Estimated by a model fitted to DFT

Calculations on Ag on Si's site next to Ga on Si's site in diamond cubic Si (Fd-3m) with ML-predicted DFT-HSE06 yield a binding energy (positive if they attract) (Fermi level at mid-gap) of 0.76 eV. Calculations on a pair made of the cobalt interstitial and the nitrogen interstitial (Co_i–N_i) in rutile titanium dioxide with ML-estimated DFT-HSE06 yield a binding energy (positive if they attract) (Co_i(+2) + N_i(-1) → Co_i–N_i(+1)) of 0.57 eV. With estimated DFT-HSE06, we obtain for a pair made of a substitutional lanthanum impurity at the zirconium site and a substitutional tungsten impurity at the zirconium site (La_Zr–W_Zr) in m-zirconia a binding energy (positive if they attract) (La_Zr(-1) + W_Zr(+2) → La_Zr–W_Zr(+1)) of 0.67 eV. Calculations on a pair made of a substitutional titanium impurity at the aluminum site and the lithium interstitial (Ti_Al–Li_i) in wurtzite aluminum nitride with estimated DFT-HSE06 yield a binding energy (positive if they attract) (between neutral defects) of 1.83 eV. Calculations on a pair made of a substitutional germanium impurity at the tungsten site and the sodium interstitial (Ge_W–Na_i) in 2H-tungsten diselenide with ML-estimated DFT-HSE06 yield a binding energy (positive if they attract) (between neutral defects) of 1.49 eV. With estimated DFT-HSE06, we obtain for interstitial Co next to interstitial N in 4H-SiC (P63mc) a binding energy (positive if they attract) (Co_i(+1) + N_i(-1) → Co_i–N_i(0)) of 1.89 eV. With estimated DFT-HSE06, we obtain for a pair made of a substitutional cadmium impurity at the silicon site and a substitutional yttrium impurity at the hafnium site (Cd_Si–Y_Hf) in hafnon (hafnium silicate) a binding energy (positive if they attract) (Cd_Si(+1) + Y_Hf(-1) → Cd_Si–Y_Hf(0)) of 0.5 eV. With ML-estimated DFT-HSE06, we obtain for a pair made of a substitutional hafnium impurity at the silicon site and a substitutional yttrium impurity at the silicon site (Hf_Si–Y_Si) in alpha-quartz silica a binding energy (positive if they attract) (Hf_Si(0) + Y_Si(+1) → Hf_Si–Y_Si(+1)) of 0.75 eV.